ML-r²SCAN+rVV10 gives Pt$_{3}$Sb$_{4}$ [Fm$\bar{3}$m] a heat of formation of -0.41 eV/atom. ML-r²SCAN0 gives cesium metaborate (CsBO$_{2}$) [P6$_{3}$/mmc] a heat of formation of -2.45 eV/atom. ML-r2SCAN predicts that Hf$_{4}$Zr$_{2}$TiN$_{8}$ [I4/mmm] has a heat of formation of -1.88 eV/atom. ML-r2SCAN predicts that Y$_{4}$P$_{5}$ [C2/m] has a heat of formation of -1.51 eV/atom. ML-r2SCAN predicts that Na$_{2}$LiGaF$_{6}$ [P2$_{1}$/c] has a heat of formation of -3.08 eV/atom. ML-r2SCAN gives KBaCrH6 [F-43m] a heat of formation of -0.42 eV/atom. ML-r2SCAN gives RbEu$_{2}$CN$_{2}$O$_{6}$ [I$\bar{4}$] a heat of formation of -1.91 eV/atom. ML-r²SCAN+rVV10 gives La$_{5}$In$_{4}$Ge [P4/mmm] a heat of formation of -0.67 eV/atom. ML-r2SCAN gives EuIrMg$_{2}$ [Cmcm] a heat of formation of -0.43 eV/atom. ML-r2SCAN predicts that ZrMn$_{3}$Cr$_{3}$Ga$_{3}$Au$_{3}$ [P$\bar{3}$m1] has a heat of formation of -0.24 eV/atom. ML-r²SCAN+rVV10 predicts that AlBCTe [Cmce] has a heat of formation of -0.19 eV/atom. ML-r2SCAN predicts that CaPtMgGa$_{2}$ [Imm2] has a heat of formation of -0.69 eV/atom. ML-r²SCAN+rVV10 predicts that Sn$_{3}$H$_{12}$F$_{3}$O [Pnma] has a heat of formation of -0.69 eV/atom. ML-r2SCAN gives HfSi4O10 [Pnnm] a heat of formation of -3.14 eV/atom. ML-r2SCAN gives LiLa(CO3)2 [C2/c] a heat of formation of -2.34 eV/atom. ML-r2SCAN gives Ba$_{2}$Mg$_{4}$GaGe$_{3}$ [P$\bar{4}$m2] a heat of formation of -0.47 eV/atom.